The following values are all machine-learning estimates of the named functional's results, rather than calculations or measurements. Some random noise has been added.

The surrogate r2SCAN+rVV10 result for the work of separation of the Sn(100)/CoSi<sub>2</sub>(111) interface with S impurities at 1.1e15 cm⁻² (remark: this method has passed no lab check, and failed one on pairs that react) is 0.8 J m-2.
Evaluating the relaxed work of adhesion for the Cu(111)/β-gallia-type Ga<sub>2</sub>O<sub>3</sub>(010) stack with a sheet density of 1.1e15 C atoms per cm² between the layers (remark: this method failed a lab check: a work of adhesion's change between two substrates) with surrogate r2SCAN+rVV10 gives 0.9 J m-2.
We consider the In(101)/ScB<sub>2</sub>(10-11) boundary decorated with 2.4e14 Si atoms per square centimetre (remark: this method has passed no lab check, and failed one on pairs that react), for which the surrogate r2SCAN+rVV10 relaxed separation work is 1.05 J m-2.
Entry for Tl(0001) on Ti-terminated Ti<sub>2</sub>AlN(0001) with 5.0e14 Si atoms per square centimetre where the two meet (remark: this method has passed no lab check, and failed one on pairs that react): surrogate r2SCAN+rVV10 relaxed adhesion energy (work per area to split the interface, minimized over which surface keeps the impurity) = 1.6 J m-2.
With surrogate r2SCAN+rVV10, the relaxed work of adhesion for the Ru(0001)-on-baddeleyite-type HfO<sub>2</sub>(001) interface carrying B at 2.5 atoms per nm² (remark: this method failed a lab check: a work of adhesion's change between two substrates) is about 1.8 J m-2.
Modelling the Bi(0001)/HfSi<sub>2</sub>(111) interface with 9.6 atoms of H per square nanometre (remark: this method has passed no lab check, and failed one on pairs that react) with surrogate r2SCAN+rVV10, one finds that the work of separation after relaxation is 0.6 J m-2.
The surrogate DFT-r2SCAN result for the relaxed adhesion energy (work per area to split the interface, minimized over which surface keeps the impurity) of the Cr(110)/ZnO(10-10) boundary decorated with 4.0e14 atoms/cm² of C (remark: not checked against measurements) is 1.3 J m-2.
This section concerns the In(101)/Mo-terminated Mo<sub>2</sub>B(001) boundary decorated with 8.7 atoms/nm² of B (remark: this method has passed no lab check, and failed one on pairs that react), whose relaxed separation energy per unit area in surrogate r2SCAN+rVV10 is 1.4 J m-2.
For a system consisting of Tl(0001) on MgB<sub>2</sub>(10-11) with H at an areal density of 3.7 nm^-2 where the two meet (remark: this method has passed no lab check, and failed one on pairs that react), the surrogate r2SCAN+rVV10 separation energy per unit area (after relaxation, impurity kept on the side that minimizes the energy) is 0.9 J m-2.
